ML estimates for possibly hypothetical materials (not calculations).

When LiCd2AlSe4 [I-4, No. 82] is calculated with an ML model of an optimally tuned hybrid with spin-orbit coupling, the estimated electronic band gap is 3.15 eV. When gamma0-lithium magnesium orthosilicate is calculated with ML-HSE06 hybrid DFT, the estimated electronic band gap is 6.65 eV. When Co10Sb2As3P15 [P21, No. 4] is calculated with ML-HSE06 hybrid DFT, the estimated electronic band gap is 0.17 eV. We ran ML-DD-r2SCANH with spin-orbit coupling on BeHfGe3O9 [R-3, No. 148] and found that its estimated electronic band gap is 6.74 eV. When RbZnPu2O8 [P1] is calculated with ML-HSE06 hybrid DFT, the estimated electronic band gap is 2.37 eV. When Ra2SrTeO6 [I4/m, No. 87] is calculated with ML-HSE06 hybrid DFT, the estimated electronic band gap is 5.08 eV. When BaSb2Cl12 [Pmmn, No. 59] is calculated with ML-GW (G0W0@r2SCAN), the estimated electronic band gap is 4.37 eV. When Pt2SnS2 [Pbcn] is calculated with ML-G0W0 with spin-orbit coupling, the estimated electronic band gap is 0.47 eV. When Mn3Cr3Fe2Mo2F30 [P-1, No. 2] is calculated with ML-GW (G0W0@r2SCAN), the estimated electronic band gap is 2.37 eV. We ran ML-HSE06 hybrid DFT on Ca2SrIn2Sb4 [C2/m] and found that its estimated electronic band gap is 0.00 eV. When Bi6TeO12 [R-3] is calculated with ML-DD-r2SCANH with spin-orbit coupling, the estimated electronic band gap is 3.85 eV. When SrMg2Br2Cl4 [Pc, No. 7] is calculated with ML-HSE06 hybrid DFT, the estimated electronic band gap is 5.87 eV. We ran ML-G0W0 with spin-orbit coupling on SnSbAsSe [R3m] and found that its estimated electronic band gap is 0.32 eV. When SrV6O12 [R-3, No. 148] is calculated with ML-HSE06 hybrid DFT, the estimated electronic band gap is 1.09 eV. We ran ML-HSE06 hybrid DFT on CaTi2Te5 [P2/c] and found that its estimated electronic band gap is 0.00 eV. We ran ML-HSE06 hybrid DFT on Y2Er2Te3S3 [P1] (remark: 4f levels left out) and found that its estimated electronic band gap is 1.72 eV.